| Formula | Space group | Functional | Total (electronic + ionic) dielectric constant |
|---|---|---|---|
| C4H4O4 | #1 | ML-r2SCAN | 4.10 |
| BaCa3Ge2 | R3 | ML-r2SCAN | 25.7 |
| AcGa4W3N11 | #33 | ML-r2SCAN, with HSE06's ε∞ | 13.6 |
| MnIn3Ag4AsS9 | P63mc | ML-r2SCAN | 13.0 |
| CaMn2Cd6O9 | #25 | ML-r2SCAN+U and HSE06 | 11.3 |
| CaSnTe3 | #2 | ML-r2SCAN and r2SCAN+rVV10 | 14.4 |
| Y7O5Br11 | #5 | ML-r2SCAN | 10.1 |
| BaPbW2O8 | #82 | ML-HSE06 | 19.1 |
| La3AgO5 | C2/m | ML-HSE06 | 18.5 |
| MgP4O11 | #2 | ML-r2SCAN and HSE06 | 4.79 |
| SrLa2CuO5 | #140 | ML-r2SCAN | 31.7 |
| Ca(OH)Cl | #166 | ML-r2SCAN and r2SCAN+rVV10 | 5.90 |
| RbCa3Ag2Cl9 | P4/mmm | ML-r2SCAN | 8.6 |
| SrPt(PO4)2 | #15 | ML-r2SCAN | 8.1 |
| TlSnBrF2 | #143 | ML-r2SCAN and r2SCAN+rVV10 | 20.4 |
| NiHgTe2 | #122 | ML-r2SCANh | 19.7 |